Crystal	Symmetry	Method	Ionic permittivity
Ag3BiS3	Pna2_1	ML-r2SCAN	8
YGa(AlO3)2	R-3	ML-r2SCAN	11
Y3Dy5O12	I212121	ML-r2SCAN and HSE06	9
Dy2MnSe4	Fd-3m	ML-r2SCAN+rVV10 and PBEsol+U	7
Cs2AsP2	Fmmm	ML-r2SCAN and r2SCAN+rVV10	2.6
SrSi2O5	P-1	ML-r2SCAN	6
KLu4AlCr2O14	C2/c	ML-r2SCAN	9
Pt3(AsO4)2	P21/c	ML-r2SCAN+U and HSE06	2.4
SnP4Pb2	P1	ML-r2SCAN	6
Rb2NaBP2	C2/m	ML-r2SCAN and r2SCAN+rVV10	3.8
MgBi6O16	P2/m	ML-r2SCAN+U and HSE06	11
Al2Te3	Imm2	ML-r2SCAN and r2SCAN+rVV10	2.4
BaSrLi2Te2O12	P-31c	ML-r2SCAN and HSE06	7
CsCrSe2	R3m	ML-r2SCAN and HSE06	3.6
AgPd(LuF4)F2	P1	ML-r2SCAN	5
P3N5	P2/c	ML-r2SCAN+U and PBEsol+U	4.4
KZnPO4	P2_1	ML-r2SCAN	3.9
Y3BiO7	Cmcm	ML-r2SCAN	20
LiZnF3	Pnma	ML-r2SCAN	8
K3MgTi7O16	P1	ML-r2SCAN+U and HSE06	16
CaMgO2	Pnma	ML-r2SCAN	12
Ba3CaMo2O9	C2	ML-r2SCAN+U and PBEsol+U	27
InGe2TaO8	I-4m2	ML-r2SCAN	12
SrCa3Se4	Cmmm	ML-r2SCAN	6
Be2PdBr6	Pmna	ML-r2SCAN and r2SCAN+rVV10	0.9
V2TaSiO6	P1	ML-r2SCAN+U and HSE06	10
KPrSiSe4	P2_1	ML-r2SCAN and r2SCAN+rVV10	5
CsLaSiTe4	P21	ML-r2SCAN and r2SCAN+rVV10	5
pyrochlore Cd2Sb2O7	-	ML-r2SCAN	9
MnS2	Pa-3	ML-r2SCAN	5
Rb2LaNb2O7Cl	P4/mmm	ML-r2SCAN	42
Ca4NiO5	C2/m	ML-r2SCAN+U and HSE06	13